# Predictions of a model fitted to DFT for possibly hypothetical materials (not simulated directly)

bilayer SbBr3
functional: ML-r2SCAN+rVV10
remark: this method failed a lab check
work of separation W_sep: 0.188 J/m2

Cr(110) contact to monolayer HfSe2
functional: ML-r2SCAN+rVV10
unrelaxed W_sep: 1.88 J/m2

CsAu3Sn4Ga2 (P3m1)
functional: ML-r2SCAN+rVV10
predicted band-gap energy: 0.00 eV

Si0.875Sn0.125/Si0.1875Ge0.8125 heterojunction, (001) orientation, at the in-plane lattice constant of Si0.53125Ge0.46875
functional: ML-HSE06+SOC
remark: this method failed a lab check
valence band offset of the first layer with respect to the second layer: -0.36 eV

ZnSb2O6 (P-31m)
functional: ML-HSE06
ion-clamped dielectric constant: 3.77

Bi(0001) contact to monolayer ZrS2
functional: ML-r2SCAN+rVV10 with HSE06 band edges
remark: this method failed a lab check
Φ_Bn: 0.25 eV

Ti3Fe9Co2Cu2O23 (Amm2)
functional: ML-HSE06
predicted band-gap energy: 1.34 eV

TlCuCd2S4(120) (Pmn2_1)
functional: ML-r2SCAN+rVV10
γ_surf: 0.49 J/m2

Rb3Tl3PbBr8 (R-3m)
functional: ML-HSE06
predicted band-gap energy: 4.06 eV

Zr0.8Hf0.2O1.45N0.36 gate dielectric on GaN
functional: ML-r2SCAN with hybrid band edges
remark: a learned potential made the glass; this method failed a lab check
conduction band offset of the insulator with respect to the semiconductor: 0.87 eV

SrC2O5 (Cmce)
functional: ML-HSE06
remark: without LO-TO splitting
top zone-centre optical mode: 1728 cm^-1

Ge34S66 glass (at.%)
functional: ML-r2SCAN+rVV10
remark: a learned potential made the glass
ρ: 2.71 g cm⁻³